| compound | space group | method | remark | top zone-centre optical mode [cm-1] |
|---|---|---|---|---|
| Sc2Cl3 | C2/m | ML-r2SCAN+rVV10 | without LO-TO splitting | 320 |